formula; symmetry; case; functional; migration barrier [eV]
RhCo₇Si₁₆; Fm3̄m; silicon diffusing interstitially, path: the easiest; ML-r2SCAN on a learned potential's paths; 1.8